A fitted model's guesses for known or invented materials:

Calculations on Si3Mo12TcN24 (P-31m) with ML-r2SCAN yield a DOS at E_F of 0.134 per eV per atom. Calculations on CsPd14GeBS2 (P1) with ML-PBEsol yield a DOS at E_F of 0.560 per eV per atom.